Surrogate-model predictions

Calculations on orthorhombic NiGe(001) deposited on cubic Ca(100) with surrogate r2SCAN+rVV10 yield an ideal work of separation of 2.17 J m-2.
Calculations on cubic HoTl(100) deposited on cubic Li₂S(110) with surrogate r2SCAN+rVV10 (remark: this method failed a lab check: work of separation) yield an ideal work of separation of 0.99 J m-2.
Calculations on I4/m Ba2CaWO6(110) on P63/mmc Na3P(0001) with surrogate r2SCAN+rVV10 yield an ideal work of separation of 1.02 J m-2.
Calculations on cubic PtSn₂(110) deposited on trigonal TiSe₂(0001) with surrogate r2SCAN+rVV10 yield an ideal work of separation of 0.53 J m-2.
Calculations on orthorhombic YGe(010) deposited on orthorhombic SrHfO₃(010) with surrogate r2SCAN+rVV10 (remark: this method failed a lab check: work of separation) yield an ideal work of separation of 2.41 J m-2.
With surrogate r2SCAN+rVV10, we obtain for hexagonal MnTe(10-10) deposited on trigonal SrMg₂As₂(10-11) an ideal work of separation of 0.42 J m-2.
Calculations on inverse perovskite Ti₃InN(100) deposited on tetragonal SnO(001) with surrogate r2SCAN+rVV10 (remark: this method failed a lab check: work of separation) yield an ideal work of separation of 0.95 J m-2.
With surrogate r2SCAN+rVV10, we obtain for cubic SrTiO₃(110) deposited on cubic K₂SiF₆(110) an ideal work of separation of 0.52 J m-2.
With surrogate r2SCAN+rVV10, we obtain for α-Ta(111) deposited on hexagonal Ru(0001) an ideal work of separation of 5.07 J m-2.
With surrogate r2SCAN+rVV10, we obtain for body-centered cubic Na(110) deposited on rhombohedral AlF₃(01-12) (remark: this method failed a lab check: work of separation) an ideal work of separation of 0.78 J m-2.
Calculations on monoclinic TaAs₂(10-1) deposited on hexagonal LaSeF(10-14) with surrogate r2SCAN+rVV10 (remark: this method failed a lab check: work of separation) yield an ideal work of separation of 0.65 J m-2.
With surrogate r2SCAN+rVV10, we obtain for orthorhombic LaFeO₃(110) deposited on tetragonal MgF₂(101) an ideal work of separation of 1.05 J m-2.
Calculations on Ni(111) bonded to rutile-type ZnF₂(100) with surrogate r2SCAN+rVV10 (remark: this method has passed no lab check, and failed one on pairs that react) yield an ideal work of separation of 0.68 J m-2.
With surrogate r2SCAN+rVV10, we obtain for cubic KMnF₃(100) deposited on mullite-type Bi₂Al₄O₉(100) an ideal work of separation of 0.43 J m-2.
Calculations on orthorhombic Cu₂GeTe₃(121) deposited on cubic HfW₂(111) with surrogate r2SCAN+rVV10 yield an ideal work of separation of 3.26 J m-2.
Calculations on cubic HoTl(110) deposited on MAX-phase Ti₂GaN(0001) with surrogate r2SCAN+rVV10 yield an ideal work of separation of 3.16 J m-2.